AgTbNi2F8 (I422) | ML-r²SCAN and HSE06 | high-frequency dielectric constant: 2.46
SrZr4(AsO4)6 (R-3) | ML-r2SCAN meta-GGA | high-frequency dielectric constant: 3.06
LiAg2PSe4 (I-4) | ML-r2SCAN meta-GGA | high-frequency dielectric constant: 6.94
AgCa2GaO4 (Pmn21) | ML-r2SCAN meta-GGA | high-frequency dielectric constant ε∞ (r2SCAN): 3.63
Ba6Sr18Ti7GeO40 (I-4m2) | ML-HSE06 hybrid DFT | high-frequency dielectric constant: 3.72
Sr3ZrGe3SeS10 (Pc) | ML-HSE06, on the structure from r²SCANh | ion-clamped dielectric constant from the HSE06 hybrid functional: 5.18
CaMnTiN3 (C2/c) | ML-r2SCAN meta-GGA | high-frequency dielectric constant ε∞ (r2SCAN): 9.9
Ag(NH3)F (P21/m) | ML-HSE06 hybrid DFT | high-frequency dielectric constant: 2.78
Mn2SbAs3O12 (C2/c) | ML-r²SCAN+U and HSE06 | high-frequency dielectric constant: 3.47
Be2CO4 (R32) | ML-HSE06 hybrid DFT | high-frequency dielectric constant: 2.51
La4N2Se3 (P-1) | ML-r2SCAN meta-GGA | high-frequency dielectric constant ε∞ (r2SCAN): 6.63
Bi2MgSnO6 (R3) | ML-r2SCAN meta-GGA | high-frequency dielectric constant: 5.16
Lu3ScS6 (R3) | ML-HSE06 hybrid DFT | high-frequency dielectric constant: 5.78
FrAgF3 (P21/c) | ML-HSE06 hybrid DFT | high-frequency dielectric constant: 3.35
CaNb2S4 (Pbcm) | ML-r²SCAN and r²SCAN+rVV10 | high-frequency dielectric constant: 11.0
La2Mn3O9 (P-3c1) | ML-HSE06 hybrid DFT | high-frequency dielectric constant: 6.87
Rb2Ba3Au2Sb2S10 (C2/m) | ML-r²SCAN and r²SCAN+rVV10 | high-frequency dielectric constant: 5.18
La2HfO5 (Pnma) | ML-HSE06 hybrid DFT | high-frequency dielectric constant: 3.84
Cd2YTaO6 (P21/c) | ML-r2SCAN meta-GGA | high-frequency dielectric constant ε∞ (r2SCAN): 4.70
Ba10CuB5N12 (P42/mnm) | ML-r2SCAN meta-GGA | high-frequency dielectric constant: 4.87
Mg4SeS3O16 (Pca21) | ML-r2SCAN meta-GGA | high-frequency dielectric constant: 2.60
LuRhSe3 (Pnma) | ML-r2SCAN meta-GGA | high-frequency dielectric constant ε∞ (r2SCAN): 15.1
InGaO2 (Pmn21) | ML-r2SCAN meta-GGA | high-frequency dielectric constant ε∞ (r2SCAN): 7.24
K4MoO2N2 (P-1) | ML-HSE06 hybrid DFT | high-frequency dielectric constant: 3.02
KNaTiF6 (R-3) | ML-r2SCAN meta-GGA | high-frequency dielectric constant: 2.05
Rb4Te3SrS2 (R3) | ML-r2SCAN meta-GGA | high-frequency dielectric constant ε∞ (r2SCAN): 4.36
Na3AlSb2 (Ibam) | ML-HSEsol | high-frequency dielectric constant: 7.74
Ba5GaRh2O11 (Pnma) | ML-r2SCAN meta-GGA | high-frequency dielectric constant: 7.42
ZnAlPSe (Pmn21) | ML-r2SCAN meta-GGA | high-frequency dielectric constant ε∞ (r2SCAN): 6.85
CuNiAsO4 (Cmc21) | ML-r²SCAN+U and HSE06 | high-frequency dielectric constant: 4.08
Ba5Re3O15F (P63cm) | ML-r2SCAN meta-GGA | high-frequency dielectric constant: 3.53
GdYAg2O4 (P-3m1) | ML-r2SCAN meta-GGA | high-frequency dielectric constant ε∞ (r2SCAN): 4.58